Q: What does ML-r2SCAN give for AlNi5Co4 in Cmmm?
A: The elastic stiffness C66 is 121 GPa.

Q: What does ML-r2SCAN+U and HSE06 give for VMgO4 in Cm?
A: The elastic stiffness C66 is 30 GPa.

Q: What does ML-r2SCAN+rVV10 and r2SCAN give for GaInBaTe2Se2 in C2?
A: The elastic stiffness C66 is 15 GPa.

Q: What does ML-r2SCAN give for PtMg5Ge in P4/mmm?
A: The elastic stiffness C66 is 30 GPa.

Task: estimate the ML-r2SCAN+rVV10 result for Ca4Y3Te3PtRh2 in P4/mmm.
Answer: elastic stiffness C66 44 GPa

Task: estimate the ML-r2SCAN+rVV10 result for Mg2BeBi2 in Ibam.
Answer: elastic stiffness C66 21 GPa

Q: What does ML-r2SCAN give for KH3Se2O6 in P2_1/c?
A: The elastic stiffness C66 is 14 GPa.

Task: estimate the ML-r2SCAN result for PtTi4Mg in P4_2/mmc.
Answer: elastic stiffness C66 47 GPa